# Neural-network predictions for materials that may not exist

trititanium aluminide (0001) (P63/mmc) contact to gallium oxide (100) (C2/m) by ML-r2SCAN+rVV10 with HSE06 band edges (remark: this method failed a lab check) => electron barrier 0.02 eV